ML estimates (not calculations):

## tetragonal CaCdZn₂S₄ (101) surface in I-42m, from the bulk band edges
ML-HSE06 results
valence band maximum below the vacuum level: 6.42 eV

## K3Nb2Cl9 in P63/mmc, (10-11) surface, from the bulk band edges
ML-r2SCAN+rVV10 results
valence band maximum below the vacuum level: 4.68 eV

## CuZrNS in R-3m, (0001) surface, from the bulk band edges
ML-HSE06 results
valence band maximum below the vacuum level: 5.13 eV

## monoclinic In₂Ti₂O₇ (110) surface in C2/m, from the bulk band edges
ML-HSE06 results
valence band maximum below the vacuum level: 8.57 eV

## monoclinic NiSe₃O₉ (130) surface in Cc, from the bulk band edges
ML-HSE06 results
valence band maximum below the vacuum level: 8.87 eV

## hexagonal La₃Sc₂Ta₅O₂₀ (10-10) surface in P-62m, from the bulk band edges
ML-r2SCAN results
valence band maximum below the vacuum level: 6.93 eV

## orthorhombic CsTmCdTe₃ (101) surface in Cmcm, from the bulk band edges
ML-r2SCAN+rVV10 results
remark: 4f levels left out
valence band maximum below the vacuum level: 4.63 eV

## tetragonal Zn₂InO₃F (100) surface in P4/nmm, from the bulk band edges
ML-HSE06 results
valence band maximum below the vacuum level: 6.89 eV

## monoclinic Mg(GaF₄)F (001) surface in C2/c, from the bulk band edges
ML-r2SCAN+U results
valence band maximum below the vacuum level: 10.55 eV

## rhombohedral LiLaTe₂ (0001) surface in R-3m, from the bulk band edges
ML-HSE06 results
valence band maximum below the vacuum level: 4.87 eV

## tetragonal Sr₂CoTi₂O₇ (100) surface in P-42₁m, from the bulk band edges
ML-r2SCAN+U results
valence band maximum below the vacuum level: 5.22 eV

## LaOF in P4/nmm, (001) surface, from the bulk band edges
ML-HSE06 results
valence band maximum below the vacuum level: 7.56 eV

## cubic MnO (210) surface in Fm-3m, from the bulk band edges
ML-r2SCAN+U results
valence band maximum below the vacuum level: 4.33 eV

## orthorhombic TiO₃ (111) surface in Cmcm, from the bulk band edges
ML-HSE06 results
valence band maximum below the vacuum level: 7.58 eV

## trigonal Ba₃Ti₂VO₈ (10-12) surface in P-3m1, from the bulk band edges
ML-r2SCAN+U results
valence band maximum below the vacuum level: 3.26 eV

## rhombohedral Bi₂Zn(SeO₄)₂ (01-12) surface in R-3m, from the bulk band edges
ML-HSE06 results
valence band maximum below the vacuum level: 7.10 eV